Machine-learning estimates for materials that may not exist

Calculations on the iron zirconium niobium oxide FeZrNb2O8 (P2, No. 3) with ML-r2SCAN meta-GGA yield a hole polaron effective mass of 14.6 m0. With ML-r2SCAN meta-GGA, we obtain for intermetallic MgTiCo2Bi2 (I-42d, No. 122) a hole polaron effective mass of 0.70 m0.